Estimates, from a fitted model

# ML-estimated enthalpy of formation from the elements [eV/atom]; ML-estimated atomic volume [Å³/atom]; ML-estimated bulk modulus [GPa]; ML-estimated melting temperature [K]
ZrCr0.3Co0.7: -0.27, 16.48, 132, 1500
AlAg3F6: -2.23, 13.07, 67, 890
IAl2: -0.36, 27.5, 25.1, 940
V2Se3: -0.91, 18.57, 78, 1500
Ge2Ru: -0.27, 15.29, 169, 1500